Estimated by a model fitted to DFT

With surrogate r²SCAN+rVV10, we obtain for a film of Ga(100) (Cmce) on IrO2(101) (P42/mnm) a work of separation of 2.68 J/m².

With surrogate r²SCAN+rVV10, we obtain for a film of Ni3Si(100) (Pm-3m) on V3B4(001) (Immm) a work of separation of 5.16 J/m².

With surrogate r²SCAN+rVV10, we obtain for a film of LuIr2(100) (Fd-3m) on KBr(100) (Fm-3m) (remark: this method failed a lab check: work of separation) a work of separation of 0.59 J/m².

With surrogate r²SCAN+rVV10, we obtain for Im-3 IrSb3(110) on Pa-3 MgSe2(110) a work of separation of 1.35 J/m².

Calculations on La2SiO5(−101) covered by Be(0001) with surrogate r²SCAN+rVV10 (remark: this method failed a lab check: a work of adhesion's change between two substrates) yield a work of separation of 0.99 J/m².

With surrogate r²SCAN+rVV10, we obtain for P63/mmc CuS(0001) on P21/m TaS3(10-1) a work of separation of 0.56 J/m².

Calculations on a film of Nb3Se4(11-20) (P63/m) on Nb2Se(001) (C2/m) with surrogate r²SCAN+rVV10 yield a work of separation of 0.61 J/m².

Calculations on a film of NbSi2(0001) (P6222) on Sc5Ge3(0001) (P63/mcm) with surrogate r²SCAN+rVV10 yield a work of separation of 3.02 J/m².